Calculated results with some random noise added

formula	case	theory	binding energy (positive if they attract) (Zr_Al(+1) + v_N(+1) → Zr_Al–v_N(+2)) [eV]
w-AlN	complex formed by Al-site Zr and a N vacancy	approximate HSE06	-0.65